crystal	space group	method	remark	top optical phonon [cm⁻¹]
Ba3MgPtO6	R-3c	ML-DFT (r2SCAN)	without LO-TO splitting	597
SrAgGaF6	P-31c	ML-DFT (r2SCAN)	without LO-TO splitting	520